Estimated by a model fitted to DFT

Calculations on the Ag-on-C substitution paired with the Be_Si substitutional defect at nearest-neighbour distance in 4H-SiC with estimated HSE06 yield a binding energy of the neutral pair of 3.89 eV.
Calculations on diffusing Mn interstitials in the +4 charge state in monoclinic HfO2 with ML-estimated HSE06 yield a migration barrier of 2.66 eV.
Calculations on the Hf_Al-Co_i complex in θ-Al2O3 with ML-HSE06 yield a binding energy of the pair in charge state -1 of 1.12 eV.
Calculations on Li on the Ga sublattice with one N atom in an interstitial position as its nearest neighbour in wurtzite GaN with ML-predicted HSE06 yield a binding energy (positive if they attract) (Li_Ga(-2) + N_i(+1) → Li_Ga–N_i(-1)) of 2.26 eV.
Calculations on the nearest-neighbour configuration of the La-on-Ga substitution and B substituting for Ga in β-Ga2O3 with ML-predicted HSE06 yield a binding energy with pair and constituents neutral of 0.55 eV.
Calculations on one H atom in an interstitial position and As occupying one N site side by side in wurtzite AlN with ML-predicted HSE06 yield a binding energy (positive if they attract) (As_N(0) + H_i(-1) → As_N–H_i(-1)) of 0.28 eV.
Calculations on Al on Si's site next to Sc on Si's site in silicon with surrogate HSE06 yield a binding energy (positive if they attract) (Al_Si(-1) + Sc_Si(+1) + h⁺ → Al_Si–Sc_Si(+1)) of 1.3 eV.
Calculations on Sn migration by the interstitial mechanism in ZrO2 (P42/nmc) (tetragonal, charge +4) with surrogate HSE06 yield a migration barrier of 2.26 eV.